Estimates, from a fitted model

Table. ML-estimated heat of formation [eV/atom].
LuSiPt: -1.20
BeAs2: -0.25
Fe(LiO)2 (P-3m1): -1.86
RbBrO2F2: -1.16
Sn2RbCl5: -1.41
K2CrCu4As4O18: -1.46
AsBr3Cl3P: -0.57
YGa3: -0.59
NbSb0.049N0.931: -1.09
NaH5N2: -0.27
Fe2.397Al0.0353Mn0.5527O4: -1.79
CaH4Br2O2: -1.52
Cs2KIrBr6: -1.45
PrSi3N5 (P212121): -1.44
Co2HfSi: -0.68
Zn0.94Sn0.06S: -0.99
LuBr3: -2.12
In2Mg3: -0.13
SrH2O2: -2.01
TmO2: -3.43
TiSc2Y4O11: -3.81
CoCl3: -0.87
Nb2Sc2Na2O9: -3.13
AsO: -1.04
BeMn2Sc4N4: -1.50
K3Dy4Cl15: -2.53
HfAg: -0.13
WMoO6: -2.06
Ca3As2: -1.28
BrLiO3: -0.74
TcCo: -0.04
Ni2ScGe: -0.67